Formula, Symmetry, Case, Theory, Valence band maximum below the vacuum level [eV]
Zn2MnBF9, Pm-3m, "(111) surface plane, from the bulk band edges", ML-HSE06 hybrid DFT, 8.78
Mg2NbN3, C2/c, "(001) surface, from the bulk band edges", ML-HSE06 hybrid DFT, 5.26
RuLu2O5, C2/m, "(310) surface plane, from the bulk band edges", ML-HSE06 hybrid DFT, 5.85
Al2RaSe4, I422, "(310) surface plane, from the bulk band edges", ML-r²SCAN+rVV10, 6.15
NaBeAs, P63/mmc, "(11-24) surface, from the bulk band edges", ML-HSE06 hybrid DFT, 4.50
ordered K3Ta0.25Nb0.75O4, C2, "(20-1) surface plane, from the bulk band edges", ML-HSE06 hybrid DFT, 4.03
CuSO4, Cmcm, "(112) surface plane, from the bulk band edges", ML-r²SCAN+U, 7.86
Ca21Tl6Sn3Ge6O22, R3, "(10-11) surface, from the bulk band edges", ML-HSE06 hybrid DFT, 3.59
C7H5AgN2, P21/c, "(001) surface plane, from the bulk band edges", ML-HSE06 hybrid DFT, 6.11
Cu2SiO4, P4/nmm, "(111) surface, from the bulk band edges", ML-r²SCAN+U, 6.59
Al2SeS, R3m, "(0001) surface, from the bulk band edges", ML-HSE06 hybrid DFT, 5.85
Mg3FeB2O7, P212121, "(100) surface, from the bulk band edges", ML-r2SCAN meta-GGA, 4.18
TiLiF4, P4/nmm, "(001) surface plane, from the bulk band edges", ML-r²SCAN+U, 4.67
SnAs4Se8, F-43m, "(100) surface plane, from the bulk band edges", ML-r²SCAN+rVV10, 5.27
Ca2CrTaO6, P21/c, "(10-1) surface, from the bulk band edges", ML-HSE06 hybrid DFT, 6.43
ordered In0.5Ga0.5P, P-4m2, "(100) surface plane, from the bulk band edges", ML-r²SCAN+rVV10, 5.37